ML estimates for possibly hypothetical materials (not first-principles results):

[an ML model of the study of adsorption in HSE06+D4 (starting from r²SCAN's structures)] HfZr₄N₅(211) surface (I4/m, no. 87): CH₃ adsorption energy (HSE06+D4) = -0.1 eV
[ML-DFT (PBEsol)] ScWRu₂(221) surface (Fm3̄m, no. 225): surface energy per unit area = 2.3 J/m^2
[ML-DFT (r2SCAN)] fcc Ga, dilute Ba impurity: solution energy relative to the elemental solute = 1.4 eV
[ML-r²SCAN+U] LiMnHfO₄ (P3₁21, no. 152): ΔHf = -2.8 eV atom⁻¹
[ML-r²SCAN+rVV10 with HSE06 band edges] Fm-3m Pt(100) on Pnma Ca2Si(100) (remark: this method failed a lab check): ΦBn = 0.3 eV
[ML-DFT (r2SCAN)] Sr₃Pt₂Ga₄ (C2/m, no. 12): ΔHf = -0.8 eV atom⁻¹
[ML-DFT (r2SCAN)] CaGaSi(112̄8) surface (P6₃/mmc, no. 194): surface energy per unit area = 0.8 J/m^2
[ML-DFT (r2SCAN)] AlIrZr₅(001) surface (P4/mmm, no. 123): work function = 3.9 eV
[ML-DFT (r2SCAN)] CaMnYNbN₄ (P4̄2₁m, no. 113): ΔHf = -1.3 eV atom⁻¹
[ML-hybrid DFT (HSE06)] KPaO3 (R-3c), Nb on Pa's site (remark: further charges may be stable): (+1/0) level relative to the valence band maximum = 3.6 eV
[ML-r²SCAN+rVV10] Rb3K2TlBr6 (C2/m): predicted band gap = 4.2 eV
[ML-DFT (r2SCAN)] Mg₃Sn₂B₄ (P3̄m1, no. 164): electrical resistivity at 300 K = 13 micro-ohm cm
[ML-r²SCAN and r²SCAN+rVV10] Rb₂Mg₂SiP₃Br₅ (P3, no. 143): low-frequency dielectric constant = 6.4
[ML-DFT (r2SCAN)] Ti₅SnSb (C2/m, no. 12): shear modulus G = 54 GPa
[ML-RPBE] Hf₂TiO₆(100) surface (Pca2₁, no. 29): RPBE adsorption energy of Cl = 0.6 eV
[ML-DFT (r2SCAN)] Ba₃Mo₂O₈ (C2/c, no. 15): ΔHf = -2.7 eV atom⁻¹
[ML-DFT (r2SCAN)] Na₂CdSi (P6₃/mmc, no. 194): shear modulus G = 21 GPa
[ML-DFT (r2SCAN)] Sn₂BeGa₃ (Cmcm, no. 63): predicted band gap = 0.0 eV
[ML-DFT (r2SCAN)] TiGa₃Si₂(100) surface (Pmm2, no. 25): surface energy per unit area = 1.0 J/m^2
[ML-DFT (r2SCAN)] Ba₃VN₃(010) surface (Cmcm, no. 63), from the bulk band edges: E_vac − E_VBM = 1.8 eV
[ML-DFT (r2SCAN)] YAl2Ga6Ir2Pd (Pm): plasma frequency = 4.4 eV
[ML-DFT (r2SCAN)] Ti₂Al₃Zn₂Ni₃(112̄0) surface (P6₃mc, no. 186): work function = 4.5 eV
[ML-r²SCAN+rVV10] BaAu2Ta2 (I4/mmm): plasma frequency = 3.7 eV
[ML-DFT (r2SCAN)] Sc₂Ag₆Pd₇Au (Pm3̄m, no. 221): bulk modulus = 136 GPa
[ML-PBEsol+SOC] In₂Se (P222₁, no. 17): electrical resistivity at 300 K = 79 micro-ohm cm
[ML-DFT (r2SCAN)] YGaTeO6 (P2): ΔHf = -2.2 eV atom⁻¹
[ML-r²SCAN+U and HSE06] Cs₂NaMoF₆ (Fm3̄m, no. 225): low-frequency dielectric constant = 6.1
[ML-vdW-DF-cx] Sb₃O₃Se (R3̄, no. 148): ΔHf = -0.9 eV atom⁻¹
[an ML model of the study of adsorption in HSE06+D4 (starting from r²SCAN's structures)] NiIr3 (Cmcm), (111) surface: H adsorption energy (HSE06+D4) = -0.8 eV
[ML-r²SCAN+U] MoO₃ (I4/m, no. 87), O_Mo–Mo_O double antisite, charge: 0: formation energy of a pair of neighbouring anti-site defects = 7.3 eV
[ML-r²SCAN+rVV10] amorphous 47.9Ta₂O₅-17.4La₂O₃-34.7SiO₂ (mol%) (remark: a learned potential made the glass): formation energy E_f = -3.2 eV atom⁻¹
[ML-DFT (r2SCAN)] Cs₃CuO₃ (P2₁/c, no. 14): bulk modulus = 29 GPa